{"formula": "InZrNbO6 (indium zirconium niobium oxide)", "sg": "Pbcn", "xc": "ML-HSE06 hybrid DFT", "remark": "without LO-TO splitting", "highest Γ-point phonon frequency [cm^-1]": 824}
{"formula": "MgAg contact to AlGaAs2(110)", "xc": "ML-r2SCAN meta-GGA", "interface energy per unit area [J/m2]": 0.5}
{"formula": "ErV2Al20 intermetallic", "sg": "P21/c", "xc": "ML-GGA-PBEsol", "bulk modulus B [GPa]": 97}
{"formula": "Sr2NpO5 (strontium neptunium oxide)", "sg": "C2", "xc": "ML-r2SCAN meta-GGA", "m_e* [m0]": 11}